Predictions of a model fitted to DFT for possibly hypothetical materials (not simulated directly).

LaScH2I4 (space group P-6m2); ML-HSE06; estimated electronic band gap: 3.0 eV
V3Mo on amorphous ZrO2; ML-r2SCAN (remark: a learned potential made the glass; this method failed a lab check); effective work function: 3.9 eV
non-crystalline B$_{0.55}$Y$_{0.45}$O$_{1.5}$; ML-r²SCAN+rVV10 (remark: a learned potential made the glass); energy of formation: -3.2 eV per atom
non-crystalline B$_{0.89}$Hf$_{0.11}$O$_{1.555}$; ML-r²SCAN+rVV10 (remark: a learned potential made the glass); mass per unit volume: 2.8 g/cm3
Ni$_{5}$PdSn$_{2}$ (space group I4/mmm, #139); ML-r2SCAN; estimated electronic band gap: 0.0 eV
rhombohedral PdCoO$_{2}$(0001)/cubic GaSb(100), fit 2; ML-r²SCAN+rVV10 with HSE06 band edges (remark: this method failed a lab check); E$_{c}$ − E$_{F}$ at the interface: 0.5 eV
TiF$_{4}$ (space group Fdd2, #43), vacancy on the fluorine sublattice; ML-HSE06 (remark: further charges may be stable); (0/−1) defect level above the top of the valence band: 6.6 eV
C$_{5}$H$_{5}$CdIN$_{6}$O (space group P2$_{1}$/c, #14); ML-r2SCAN; static dielectric constant κ: 4.9
Ga4AsP3 (space group P-43m), Fe on Ga's site; ML-r²SCAN with HSE06 band edges (remark: further charges may be stable); (0/−1) defect level above the top of the valence band: 0.8 eV
KBeCoF$_{6}$(110) surface (space group Imma, #74); ML-RPBE; E$_{ads}$(H) from RPBE: -0.8 eV
Fr$_{2}$KVF$_{6}$(11-23) surface (space group R-3m, #166); ML-r²SCAN+U; ionization potential: 3.2 eV
InAs (space group F-43m), In migration by the interstitial mechanism, charge: 3, path: the easiest; ML-r²SCAN+rVV10 on a learned potential's paths; migration energy: 0.7 eV
Mg$_{7}$Cd$_{12}$Sn$_{6}$O$_{31}$ (space group P1, #1); ML-r²SCAN+rVV10; bulk modulus K: 150 GPa
tetragonal BaZrN$_{2}$(001)/trigonal CaMg$_{2}$N$_{2}$(0001) stack; ML-r²SCAN+rVV10 with HSE06 band edges; valence band discontinuity ΔE$_{v}$ (positive if higher in the film): -0.4 eV
junction between Cd$_{0.6875}$Zn$_{0.3125}$S and Al$_{0.9375}$Ga$_{0.0625}$As$_{0.0625}$P$_{0.9375}$, strained to GaAs (001); ML-HSE06 with spin–orbit coupling (remark: this method failed a lab check); conduction band discontinuity ΔE$_{c}$ (positive if higher in the second layer): 0.3 eV
Lu(OH)$_{3}$ (space group R-3, #148), niobium-on-hydrogen substitution; ML-DD-RSH-CAM (remark: further charges may be stable); (0/−1) defect level above the top of the valence band: 6.8 eV